CuZn(110)/KCl(110) (rock salt type) was studied in ML-r²SCAN+rVV10 with HSE06 band edges, where its electron barrier equals 3.0 eV.
Within ML-r²SCAN+rVV10 with HSE06 band edges, Ta(110) on SnO(001) (litharge structure) is found to have an electron barrier of -0.1 eV.
Within ML-r²SCAN+rVV10 with HSE06 band edges, Ca(111) on BiOCl(001) (matlockite structure) is found to have an electron barrier of -0.1 eV.
CuZn(110)/ZrO₂(001) (tetragonal zirconia structure) was studied in ML-r²SCAN+rVV10 with HSE06 band edges, where its electron barrier equals 1.1 eV.
Within ML-r²SCAN+rVV10 with HSE06 band edges, Pt(001) on ScN(001) (rock salt structure) is found to have an electron barrier of 0.1 eV.
Within ML-r²SCAN+rVV10 with HSE06 band edges, Nb(110)/TeO₂(101) (paratellurite type) is found to have an electron barrier of 1.7 eV.
Cr(110)/LaInO₃(010) (orthorhombic perovskite type) was studied in ML-r²SCAN+rVV10 with HSE06 band edges, where its electron barrier equals 1.0 eV.
Within ML-r²SCAN+rVV10 with HSE06 band edges, Ni(001)/SnO2-terminated BaSnO₃(001) (cubic perovskite type) is found to have an electron barrier of 0.0 eV.
Within ML-r²SCAN+rVV10 with HSE06 band edges, Fe(110)/MgAl₂O₄(001) (spinel type) is found to have an electron barrier of 3.0 eV.
Rh(001)/SrF₂(111) (fluorite type) was studied in ML-r²SCAN+rVV10 with HSE06 band edges, where its electron barrier equals 3.8 eV.
Cd(0001)/YF₃(010) (β-YF3 type) was studied in ML-r²SCAN+rVV10 with HSE06 band edges, where its electron barrier equals 3.4 eV.
Within ML-r²SCAN+rVV10 with HSE06 band edges, Ba(110)/GaN(101̄0) (wurtzite type) is found to have an electron barrier of 1.0 eV.
Within ML-r²SCAN+rVV10 with HSE06 band edges, CoAl(110)/Sr-terminated SrZrO₃(010) (orthorhombic perovskite type) is found to have an electron barrier of 1.9 eV.
Within ML-r²SCAN+rVV10 with HSE06 band edges, Ni(111) on SnO2(110) (rutile structure) is found to have an electron barrier of -0.1 eV.
Within ML-r²SCAN+rVV10 with HSE06 band edges, Bi(0001) on MgWO4(010) (wolframite structure) is found to have an electron barrier of 1.1 eV.
Within ML-r²SCAN+rVV10 with HSE06 band edges, Sn(100) on Al2SiO5(101) (andalusite structure) is found to have an electron barrier of 2.7 eV.